Every entry in this file is a machine-learned estimate of what the listed functional would return, not a calculated or measured result. Some random noise has been added.

Surrogate r²SCAN+rVV10 puts the relaxed film-substrate work of separation for the interface between In(101) and Al-ended Ta$_{2}$AlC(0001) (211 MAX type) containing chlorine impurities at 1.4e15 cm⁻² (remark: this method has passed no lab check, and failed one on pairs that react) at about 1.03 J/m².
Entry for the Cu(001)/ZrC(110) (rock salt type) junction incorporating chlorine at 1/4 monolayer coverage (remark: this method has passed no lab check, and failed one on pairs that react): surrogate r²SCAN+rVV10 relaxed interfacial work of separation = 1.7 J/m².
For Rh(111) on OsO$_{2}$(101) (rutile type) with a sheet density of 5.1e14 nitrogen atoms per cm² between them (remark: this method has passed no lab check, and failed one on pairs that react), the surrogate r²SCAN+rVV10 relaxed separation work (lower of the values for leaving the impurity on the film or on the substrate) is about 1.3 J/m².
For reference, the surrogate r²SCAN+rVV10 relaxed separation work (lower of the values for leaving the impurity on the film or on the substrate) for the Ag(111)/LaOBr(001) (matlockite type) stack with 12.8 atoms/nm² of oxygen between the layers (remark: this method failed a lab check: a work of adhesion's change between two substrates) is about 0.5 J/m².
Question: For Sr(001)/Ti-ended Ti$_{5}$Si$_{3}$(0001) (Mn5Si3 type) with 1.62 ML of chromium between film and substrate (remark: this method has passed no lab check, and failed one on pairs that react), what is the relaxed work of separation (impurity left on the energetically preferred surface) in surrogate r²SCAN+rVV10? Answer: 1.7 J/m².
In this work, the relaxed interfacial work of separation for a film of Au(001) on MoB$_{2}$(10-14) (rhombohedral MoB$_{2}$ type) with 8.6e14 sulfur atoms per square centimetre at the interface (remark: not checked against measurements) at the surrogate DFT (r2SCAN) level is 0.01 J/m².
The predicted work of separation for the Bi(0001)/CoSi$_{2}$(111) (fluorite type) boundary decorated with boron at 1 monolayer coverage (remark: this method has passed no lab check, and failed one on pairs that react), using surrogate r²SCAN+rVV10, is 0.9 J/m².
Density functional theory with surrogate DFT (r2SCAN) puts the relaxed work of adhesion for Tl(0001) on Ti$_{2}$N(110) (anti-rutile type) with 1.20 ML of nitrogen where the two meet (remark: not checked against measurements) at 0.2 J/m².
In the surrogate DFT (r2SCAN) description of Zr-ended ZrB$_{2}$(0001) (aluminium diboride type) covered first with oxygen impurities at 1.2e15 cm⁻² and then with Sr(001) (remark: not checked against measurements), the work of separation after relaxation is 2.22 J/m².
Note that the surrogate DFT (r2SCAN) interfacial work of separation (both surfaces relaxed, impurity retained by the one that binds it more strongly) for Ag(111) on Si$_{2}$N$_{2}$O(010) (sinoite type) with 11.6 atoms/nm² of hydrogen between them (remark: not checked against measurements) is 0.1 J/m².
